# ML estimates for real and hypothetical materials (not first-principles results)

Task: estimate the ML-DFT-r2SCAN result for the (0001) facet of AgK₅Sb₂ in R3̄m.
Answer: E_vac − E_VBM 2.41 eV

Task: estimate the ML-DFT-r2SCAN result for the (011̄2) facet of MgN₅Ti₄ in R3̄m.
Answer: vacuum work function 3.02 eV